Machine-learning estimates, not calculations

crystal; system; theory; remark; (0/−) level relative to the valence band maximum [eV]
monoclinic HfO2; complex formed by the nitrogen interstitial and hafnium-site lanthanum (N_i–La_Hf); estimated hybrid DFT (HSE06); shallow levels aren't counted; 2.84